Source of all values: a machine-learned model estimating the named method's output, not calculations or measurements. Some random noise has been added.

The segregation energy (best interface site versus semiconductor bulk, negative values favour pile-up) that estimated r2SCAN assigns to Mg on the Ge sublattice at the interface of Ge(111) with an overlayer of Li (bcc) (remark: an idealized interface) is -1.27 eV.
At the estimated r2SCAN level, the solute segregation energy (energy with the dopant at its preferred interface site less that with it in the semiconductor) for the Cu interstitial at the interface between NbCr2 and Si(001) (remark: an idealized interface) is about -1.8 eV.
The estimated r2SCAN functional places the minimum segregation energy (interface minus semiconductor interior, at the most favourable site) for interstitial Au at the interface that Si(001) forms with V2B3 (remark: an idealized interface) at -2.7 eV.
The short answer is that the estimated r2SCAN+rVV10 film-substrate work of separation (including relaxation, with the impurity remaining on the surface where it is more stable) for Li(110) on N-ended ε-Fe2N-type Ta2N(-12-11) with 2/3 ML of O trapped beneath the film (remark: this method has passed no lab check, and failed one on pairs that react) is 2.21 J/m².
Property: interface segregation energy; system: B on a host lattice site at the junction of HfGe and SiGe(001) (remark: an idealized interface); estimated r2SCAN value: about -0.9 eV.
When a single C atom replacing Si at the interface of Si(111) with an overlayer of Rh2Si (Co2Si type) (remark: an idealized interface) is treated with estimated r2SCAN, the solute segregation energy (energy with the dopant at its preferred interface site less that with it in the semiconductor) is about -0.5 eV.
The estimated r2SCAN+rVV10 value of the work of separation after relaxation for the interface between TiN(001) and HfSi(111) (FeB structure) containing 12.4 atoms of B per square nanometre (remark: this method has passed no lab check, and failed one on pairs that react) is 1.5 J/m2.
Method: estimated HSE06; property: binding energy (cost of moving the two defects far apart, all species neutral); structure: the nearest-neighbour configuration of Fe at a site normally held by Ge and the Cr interstitial in Ge; value: 2.7 eV.
For the 1NN complex of one In atom in place of a host Ge atom with Mg on the Si sublattice in SiGe, ordered as zinc blende (the real alloy is random), the complex binding energy (sum of the two neutral formation energies minus that of the neutral pair) expected from estimated HSE06 is 0.6 eV.
With exchange and correlation described by estimated HSE06, the binding energy (drop in energy from two distant neutral defects to one neutral pair) for substitutional P on the O site adjacent to an extra S atom between lattice sites in cuprite Cu2O is about 1.02 eV.
In this work, the defect-defect binding energy for a single Sb atom replacing O as a nearest neighbour of Sb on the O sublattice in Al2O3 (C2/m) (remark: all defects neutral) at the estimated HSE06 level is 0.4 eV.
Result for Ca(111) in contact with Al-ended V2AlC(0001) (211 MAX structure) across an interface containing Cl at an areal density of 8.6 nm^-2 (remark: not checked against measurements), estimated r2SCAN level, relaxed work of separation (impurity left on the energetically preferred surface): about 0.6 J/m2.
The pairwise binding energy obtained with estimated HSE06 for a single F interstitial paired with a single Pt interstitial at nearest-neighbour distance in anatase TiO2 (remark: all defects neutral) is 3.1 eV.
For the association energy (energy released on pairing, with all species neutral) for the Pd-on-Si substitution directly beside an extra Mo atom between lattice sites in Si (Fd-3m), the estimated HSE06 value is 1.74 eV.
